Estimates, from a fitted model

ML-estimated work function [eV]
La6Er, 3.21
Tb0.95Sc0.05B5.87, 4.47
Rb3MgBr5, 3.87
Au5P3, 4.97
Sr0.1La0.9B6, 2.64
CaHo2Si4Ir4, 3.29
hexagonal Pt6FeSb2 (P-62m), 5.00
NdSe2 (P21/c), 4.60
MnNiP, 4.18
Si0.05Ge0.95, 4.84
CeSi3, 3.95
N0.9B0.1, 5.39
trigonal CuBi(NbTe3)2 (P-31c), 5.00
Nb0.1Ta0.9Si2, 4.69
K6PdSe5, 3.42
V2SiTe4, 4.72
Ti8Ru41, 4.85
Ga2ZnS2Se2, 5.48
BaEu2O4, 3.52
NdNi2P2, 3.76
BaAgSeF, 4.59
GaSiS, 5.27
ZrSi2S6, 5.70
BaNiSF, 3.39
W3N, 4.48
Zr0.22Hf0.78B4, 4.61
CsSn2Sb2, 3.43
TaV2SnTe6, 4.71
NaZn2O4, 4.71
Fe0.02Ni0.98, 5.09
Sr6Pt23, 4.08
La0.22Sr0.78B6, 2.62